Machine-learning estimates, not calculations

compound  functional  work of separation (WoS) [J/m²]
tantalum diantimonide (201̄) on a molybdenum diboride (011̄2) substrate  estimated r²SCAN+rVV10  2